These calculated values have been blurred a little, so none is exact.

Estimated migration barrier (in all three dimensions) for cobalt interstitial migration in garnet Y3Al5O12 (Ia-3d, charge state 0, unpaired electrons: 1) (approximate HSE06): 0.5 eV.
For the vacancy-silicon pair (V_Hf–Si_Hf) in hafnon (HfSiO4) (remark: Si_Hf–v_Hf(-4) may not be converged), the approximate HSE06 transition level below conduction band (-2/-4) is 5.31 eV.
The approximate HSE06+SOC result for the segregation energy from the bulk of Al_Si at the a-Ni0.50Si0.50/Si contact (plane 3, site 3, 4 Si neighbours, sample 4) is -0.41 eV.
For the binding energy (positive if they attract) (between neutral defects) for a vacancy of Ge next to interstitial H in rutile GeO2 (P42/mnm) (remark: the host may rearrange around v_Ge–H_i(0); v_Ge–H_i can rearrange into a lower defect; v_Ge(0) can rearrange into a lower defect; the host may rearrange around v_Ge(0); v_Ge can rearrange into a lower defect), the approximate HSE06 value is about 4.43 eV.
The approximate r2SCAN+rVV10 prediction for the work of separation of tetragonal Ta4N5(100) with a hexagonal NbSi2(0001) overlayer is 2.61 J/m².
Note that the approximate r2SCAN transition level above valence band (-3/-4) for the vacancy-lithium pair (V_In–Li_Zn) in InGaZnO4 (P2/m, compositionally ordered alloy) (remark: Li_Zn–v_In(-4) may not be converged; Li_Zn–v_In can rearrange into a lower defect) is about 1.84 eV.
Note that the approximate r2SCAN vacancy formation energy for migration of the Ti_Ta–V_Ta pair in bcc Ta (Im-3m) is about 3.1 eV.
Property: lowest energy found relative to the nearest pair (charge -1, 4.37 Å apart); system: B on Al's site next to C on N's site in wurtzite AlN (P63mc); approximate r2SCAN value: 0.23 eV.
Q: What is the approximate HSE06 metastable transition level below conduction band (-1/-2) for the silicon-aluminum pair (Si_Hf–Al_Hf) in ferroelectric orthorhombic HfO2? A: about 0.26 eV.
The approximate r2SCAN result for the lowest energy found relative to the nearest pair (charge 0, 3.28 Å apart) of the silicon-nitrogen pair (Si_Al–N_O) in theta-Al2O3 is about 0.52 eV.
